Rough figures, taken from calculations and perturbed at random

Task: estimate the approximate HSE06 result for Mg on Hf's site next to Nb on Hf's site in baddeleyite-type HfO2 (remark: the host may rearrange around Mg_Hf–Nb_Hf(+1)).
Answer: +1/-1 level, VBM-referenced 1.36 eV